# Machine-learning estimates for materials that may not exist (not first-principles results)

| compound | space group | functional | static refractive index n(0) |
|---|---|---|---|
| Zn3Y2(PO4)4 | P21/c | ML-r2SCAN shifted to the HSE06 gap | 1.7 |
| BaCrGeO5 | Pbam | ML-r2SCAN+U shifted to the HSE06 gap | 2.1 |
| CuMo2O5 | C2/c | ML-r2SCAN+rVV10 shifted to the HSE06 gap | 3.2 |
| arsenic telluride | P-3m1 | ML-r2SCAN+rVV10 shifted to the HSE06 gap | 5.6 |
| RaHfRh4S10 | P-43m | ML-r2SCAN shifted to the HSE06 gap | 3.3 |
| Ba2Sr2Sb3 | C2/m | ML-r2SCAN+rVV10 shifted to the HSE06 gap | 2.9 |
| NaBa2PO | P21/m | ML-r2SCAN+rVV10 shifted to the HSE06 gap | 2.4 |
| BaGaScSe4 | P4/nbm | ML-r2SCAN+rVV10 shifted to the HSE06 gap | 2.4 |
| CsCaInO3 | Cmcm | ML-r2SCAN shifted to the HSE06 gap | 1.8 |
| Bi2ScO4F | P4/mmm | ML-r2SCAN shifted to the HSE06 gap | 2.2 |
| Ho3Ag4SnSb3S13 | P63 | ML-r2SCAN shifted to the HSE06 gap | 2.8 |
| ReTe2Cl12 | Cm | ML-r2SCAN+rVV10 shifted to the HSE06 gap | 2.1 |
| La2MgS4 | Cmc21 | ML-r2SCAN shifted to the HSE06 gap | 2.5 |
| Tl2InNpO6 | Fm-3m | ML-r2SCAN shifted to the HSE06 gap + SOC | 2.5 |
| BiSn2O2(PO4) | Pnma | ML-r2SCAN+U shifted to the HSE06 gap | 2.1 |
| SiH4 | P212121 | ML-r2SCAN+rVV10 shifted to the HSE06 gap | 1.6 |
| InGa2AlAs4 | Pmn21 | ML-r2SCAN+rVV10 shifted to the HSE06 gap | 3.2 |
| Rb3PO3S | P21/m | ML-r2SCAN shifted to the HSE06 gap | 1.7 |
| RbBi2Br7 | P-1 | ML-r2SCAN+rVV10 shifted to the HSE06 gap | 2.1 |
| Yb2CrF9 | P-3m1 | ML-r2SCAN+U shifted to the HSE06 gap | 1.45 |
| CrInRuO6 | P-1 | ML-r2SCAN+U shifted to the HSE06 gap | 2.8 |
| AgRh2Se3F | P21/m | ML-r2SCAN shifted to the HSE06 gap + SOC | 3.6 |
| Ba6Bi2W3O18 | P21/c | ML-r2SCAN shifted to the HSE06 gap | 2.2 |
| CsUO3Cl | P21/m | ML-r2SCAN+rVV10 shifted to the HSE06 gap | 1.8 |